Rough figures, taken from calculations and perturbed at random

Calculations on S on C's site next to interstitial C in 4H-SiC [P63mc] with approximate HSE06 (remark: S_C–C_i(0) has rearranged away from the named sites) yield a complex binding energy for total charge 0 of 3.15 eV.